Neural-network predictions for real and hypothetical materials (not calculations).

formula, space group, case, theory, remark, result
Ga2Zr6B, #189, -, ML-DFT (r2SCAN), -, imaginary dielectric function ε_2(633 nm) 20.9
Mg2LaTa2O7, I4/mmm, -, ML-DFT (r2SCAN), -, reflectance at a wavelength of 633 nm 33.7 %
Cu2Mg2Sr, #139, -, ML-DFT (r2SCAN), -, "ω_p,max 6.12 eV"
Ti3PtBa4O12, #156, -, ML-r²SCAN shifted to the HSE06 gap, -, double refraction at long wavelengths 0.057
AlNa3P2O8, #1, -, ML-DFT (r2SCAN), -, total infrared absorption intensity 7269 km/mol
BeCd4Te5, #82, -, ML-hybrid DFT (HSE06), -, estimated SOC-corrected band gap 1.65 eV
ZnSO3, #11, -, ML-DFT (r2SCAN), -, F_vib including zero-point energy at 600 K -42 meV atom⁻¹
La3Cu2, Cmmm, -, ML-DFT (r2SCAN), -, lowest principal unscreened plasma frequency 2.93 eV
K2TiO3, Cmcm, "Nb on Ti's site, in the growth that favours it most", ML-r²SCAN with HSE06 band edges, further charges may be stable, formation energy E_f of the defect with charge +1 for a Fermi level at the top of the valence band -2.82 eV
plutonium monoantimonide, #225, -, ML-r²SCAN+rVV10, "probably metallic, and in good metals electrons carry most of the heat", minimal lattice thermal conductivity (k_min) 0.385 W/(m K)
GeMg6Te7, I-4, -, ML-r²SCAN+rVV10, -, volume 33.9 Å3/atom
Sn2Mg2ScLi, #164, -, ML-DFT (r2SCAN), -, ρ_calc 4.30 g/cm³